ML estimates for possibly hypothetical materials.

formula & symmetry & method & low-frequency dielectric constant \\
\hline
O$_{5}$SeY$_{2}$ & Pban & ML-r²SCAN & 11.1 \\
BeCa$_{3}$MgO$_{8}$Zn$_{3}$ & I$\bar{4}$2m & ML-B3LYP & 11.4 \\
Nb$_{3}$O$_{4}$Sb$_{3}$Te$_{8}$ & R3c & ML-r²SCAN+U and HSE06 & 33.1 \\
CaGe$_{2}$HfO$_{7}$ & C2 & ML-r²SCAN & 13.9 \\
AlLuO$_{3}$ & P6$_{3}$cm & ML-PBE0 & 11.0 \\
F$_{2}$Mn & R$\bar{3}$m & ML-r²SCAN+U+rVV10 and HSE06 & 7.8 \\
CdCu$_{2}$Te$_{4}$Ti & P$\bar{4}$2m & ML-HSE06+D3 & 10.4 \\
P4N4Br8 & P42/n & ML-r²SCAN and r²SCAN+rVV10 & 4.83 \\
CdNa$_{2}$O$_{4}$Si & I$\bar{4}$2m & ML-r²SCAN & 6.8 \\
BKS$_{3}$ & P2$_{1}$/c & ML-r²SCAN & 7.3 \\
Ag$_{8}$K$_{14}$P$_{9}$Rb$_{5}$ & P2$_{1}$/c & ML-r²SCAN+rVV10 & 11.0 \\
LuMgCrS4 & Imma & ML-r²SCAN & 11.3 \\